# Estimates from a network trained on simulations for possibly hypothetical materials (not first-principles results)

ML-r2SCAN+rVV10 predicts that non-crystalline SnTeSe (atomic ratio Sn:Te:Se = 9:27:64) (remark: a learned potential made the glass) has a formation energy E_f of 0.01 eV/atom.